Surrogate-model predictions for real and hypothetical materials:

ML-DFT-r2SCAN predicts that PtRh14Y (P4/mmm) has an ω_p of 5.46 eV.
ML-DFT-r2SCAN gives ZnIrZr2 (Amm2) an ω_p of 3.50 eV.
ML-r2SCAN+rVV10 gives Hg2AuRh3Y2 (Pmmm) an ω_p of 3.28 eV.
ML-DFT-r2SCAN gives Pt4Fe5 (I4/mmm) an ω_p of 5.25 eV.
ML-r2SCAN, from the Fermi surface gives Cu4IrMn3 (R-3m) an average unscreened plasma frequency of 3.90 eV.
ML-DFT-r2SCAN predicts that GaRu5Sc4 (R-3m) has an ω_p of 5.19 eV.
ML-r2SCAN+U predicts that Cu2Fe3GeP6O24 (P1) has an ω_p of 0.31 eV.
ML-DFT-r2SCAN predicts that Fe4VCu5 (Pmmm) has an ω_p of 4.64 eV.
ML-DFT-r2SCAN gives Ru2YGe2 (I4/mmm) an ω_p of 4.44 eV.
ML-DFT-r2SCAN predicts that ZrHfSc2O (P4/mmm) has an ω_p of 3.06 eV.
ML-DFT-r2SCAN predicts that Zn2Rh2ErC (I4/mmm) has an ω_p of 4.29 eV.
ML-DFT-r2SCAN gives Ca2Au3As (Fmmm) an ω_p of 3.61 eV.